Machine-learning estimates, not calculations

ML-predicted HSE06 predicts that the nearest-neighbour configuration of substitutional Mg on the Hf site and Te occupying one O site in monoclinic HfO2 (remark: shallow levels aren't counted) has a transition level above valence band (+2/0) of 2.19 eV.